Estimated by a model fitted to DFT

According to estimated DFT-r2SCAN, P migration by the vacancy mechanism in AlAs [F-43m] (zinc-blende, on As's site, paired with a vacancy of As, charge +1) has a migration barrier of 2.5 eV.
According to surrogate DFT-HSE06, the Re<sub>In</sub>–N<sub>i</sub> center in zincblende indium phosphide [F-43m] (remark: shallow levels aren't counted) has a transition level above valence band (0/-1) of 1.31 eV.
According to estimated DFT-HSE06, the P<sub>Si</sub>–Fe<sub>i</sub> center in β-silicon nitride has a binding energy (positive if they attract) (Fermi level at the valence band's top) of -1.25 eV.
According to ML-estimated DFT-HSE06, the Re<sub>Zr</sub>–Ta<sub>Zr</sub> center in monoclinic zirconia (remark: shallow levels aren't counted) has a transition level above valence band (0/-1) of 4.67 eV.
According to ML-estimated DFT-HSE06, Zr on Ga's site next to interstitial Co in β-Ga2O3 [C2/m] (remark: shallow levels aren't counted) has a transition level above valence band (+2/0) of 4.16 eV.
According to ML-DFT-r2SCAN, Be migration by the vacancy mechanism in TiN [Fm-3m] (rock-salt, on N's site, paired with a vacancy of N) has a migration barrier of 3.29 eV.
According to ML-predicted DFT-HSE06, the As<sub>O</sub>–Ga<sub>Mg</sub> center in rocksalt magnesium oxide has a binding energy (positive if they attract) (As_O(+1) + Ga_Mg(+1) → As_O–Ga_Mg(+2)) of 0.07 eV.
At the ML-DFT-HSE06 level, C on O's site next to S on O's site in HfO2 [Pca21] shows a binding energy (positive if they attract) (between neutral defects) of 1.59 eV.
At the estimated DFT-r2SCAN level, diffusion of interstitial Co in monoclinic alumina [C2/m] (θ-phase, 2+ charge state) shows a migration barrier of 0.43 eV.
According to estimated DFT-HSE06, the Se<sub>O</sub>–N<sub>i</sub> center in rhombohedral perovskite lanthanum aluminate has a binding energy (positive if they attract) (Se_O(+2) + N_i(+3) → Se_O–N_i(+5)) of 0.3 eV.
At the ML-DFT-HSE06 level, the C<sub>O</sub>–Ca<sub>Si</sub> center in low quartz (silica) shows a binding energy (positive if they attract) (C_O(+2) + Ca_Si(0) → C_O–Ca_Si(+2)) of 7.65 eV.
According to ML-DFT-HSE06, the Se<sub>As</sub>–V<sub>Ga</sub> center in cubic gallium arsenide (remark: shallow levels aren't counted) has a transition level above valence band (-1/-2) of 0.45 eV.